# Learned estimates of DFT results for possibly hypothetical materials

| crystal | symmetry | method | result |
|---|---|---|---|
| Ba$_3$(AsO$_4$)$_2$ | R$\bar{3}$m | ML-HSE | electronic permittivity 3.18 |
| In$_2$NbO$_5$ | P2/c | ML-r²SCAN | electronic permittivity 5.61 |
| Lu2C2O7 | C2/m | ML-HSE | electronic permittivity 2.94 |
| WAlP$_2$S | P$\bar{3}$m1 | ML-r²SCAN | electronic permittivity by r2SCAN 9.5 |
| CsLiSeO$_4$ | P31c | ML-HSE | electronic permittivity 2.35 |
| Cu2ZnGeS4 (CZGeS) | Pmn21 | ML-HSE | electronic permittivity 6.51 |
| AlThSbO6 | P312 | ML-HSE | electronic permittivity 3.61 |
| CdNdSbTe | R3m | ML-r²SCAN | electronic permittivity by r2SCAN 11.2 |
| Cu$_2$SO$_4$ | I4$_1$/a | ML-r²SCAN+U and HSE06 | electronic permittivity 3.18 |
| CaAg$_2$GeSeS$_3$ | P1 | ML-HSE | electronic permittivity 5.99 |
| KMnAs$_2$O$_7$ | P$\bar{1}$ | ML-r²SCAN+U and HSE06 | electronic permittivity 3.11 |
| Gd$_6$IrS$_{12}$ | R$\bar{3}$ | ML-r²SCAN and HSE06 | electronic permittivity 8.7 |
| Al7GaSi8C8N8 | Pmc21 | ML-r²SCAN | electronic permittivity 5.43 |
| AgB$_3$Te$_5$ | Pna2$_1$ | ML-HSE | electronic permittivity 8.8 |
| B$_7$O$_6$N$_3$ | Cm | ML-HSE | electronic permittivity 2.71 |
| Ca$_7$Mg$_{16}$ZnF$_{48}$ | P4$_2$/mnm | ML-HSE | electronic permittivity 1.93 |